Formula, Space group, Theory, B0 [GPa]
Sn3LuCs4S16, P1, ML-r²SCAN, 13.9
YZn7Si7As15, I-42m, ML-r²SCAN, 72
YTe (yttrium monotelluride), P-3m1, ML-r2SCAN+D4, 61
Ir2NiTc4W, Amm2, ML-r²SCAN, 331
RuFeCaP2, I-4m2, ML-r²SCAN, 90
K4In3AlP4, Pm, ML-r2SCAN+rVV10, 31.2
Zn2YGd2Si3O11N, I-4, ML-r²SCAN, 163
monoclinic lanthanum nickel manganite, -, ML-r2SCAN+U, 173
GaCrSc2C, P4/mmm, ML-r²SCAN, 114
ordered Cs0.8Rb0.2Au, P-3m1, ML-r²SCAN, 12.2
Al6PdCa, P4/mmm, ML-r²SCAN, 81
Mg3RuSc4, Im-3m, ML-r²SCAN, 65
Tm8Ir8Sr3UK, I4mm, ML-r2SCAN+rVV10, 44.6
NaMgTa2O6, Cmmm, ML-r2SCAN+rVV10, 202
InNaSe2, I4/mcm, ML-r²SCAN, 26.9
Mn2GeAsP2O12, P-1, ML-r²SCAN, 121
MnAl2Ge, Cmcm, ML-r²SCAN, 87
ordered Mg0.2Zn0.8Te, Cmc21, ML-r2SCAN+rVV10, 48.6
RuAgO4, P-1, ML-r²SCAN, 60
Ti2SrB4, Immm, ML-r²SCAN, 132
V3Ba5Te17S5, P-6m2, ML-GGA-PBEsol, 30.0
Sr3Si11, Immm, ML-r²SCAN, 66
Y2GaScCa4O10, P21/c, ML-GGA-PBEsol, 127
Ni2Ga3Zn30Ti, P-1, ML-GGA-PBEsol, 97
Ni9Fe2MnO18, R-3m, ML-r2SCAN+rVV10, 173
MnHP2O7 (manganese(III) hydrogen pyrophosphate), P21/c, ML-r2SCAN+U, 56
PtPdV3, I4mm, ML-r²SCAN, 185
Al2Be2O5, Cc, ML-r²SCAN, 212
AlNa6P3, P63/m, ML-r²SCAN, 29.3
InSn4O2, Cmcm, ML-GGA-PBEsol, 57
Na2RhH2, I4/mmm, ML-r²SCAN, 36.9
Co2Si3O8, C2/c, ML-r²SCAN, 75